Machine-learning estimates for known or invented materials (not simulated directly)

ML-HSE run on triclinic Sr3Si2B6O16 (space group P-1) finished: electronic permittivity = 2.74